Estimated by a model fitted to DFT

R-3m CdCl2(0001) on Fm-3m Rb2Se(111) | ML-estimated r²SCAN+rVV10 | interfacial work of separation 0.16 J/m²